Machine-learning estimates, not calculations

We ran estimated r2SCAN+rVV10 on CsCl-type PrMg (110) grown on monoclinic Ti$_8$Se$_3$ (001) and found that its work of separation is 2.1 J/m².